Surrogate-model predictions for real and hypothetical materials (not simulated directly):

ML-r2SCAN+U run on Fe3Al2(PO4)4 [#2] finished: shear modulus = 59 GPa
ML-r2SCAN+rVV10 run on Sc2FeBi2Se2Br7Cl4 [C2] finished: electron effective mass m* = 16 m₀
ML-r2SCAN+rVV10 run on C13H14VNO3 [#5] finished: estimated band gap = 2.6 eV
ML-r2SCAN+rVV10 run on P2/c ZnWO4(010) on R3m KBrO3(11-20) (remark: this method failed a lab check) finished: interface separation energy = 0.5 J m⁻²
ML-r2SCAN with HSE06 band edges run on Ca3Zn9B4N12 [R3], B vacancy, in the growth that favours it most (remark: further charges may be stable) finished: E_form (EF at midgap) = 3.0 eV
ML-r2SCAN+rVV10 run on K(110)/VC(110) (rock salt type) interface (remark: this method failed a lab check) finished: work of interfacial separation per unit area = 1.4 J m⁻²
ML-r2SCAN+rVV10 run on bilayer AgNH3I (remark: this method failed a lab check) finished: separation work = 0.30 J m⁻²
ML-r2SCAN with HSE06 band edges run on ordered Ge0.5Si0.5S2 [#82], substitutional arsenic impurity at the sulfur site (AsS) (remark: further charges may be stable) finished: (0/-1) CTL above the VBM = 2.1 eV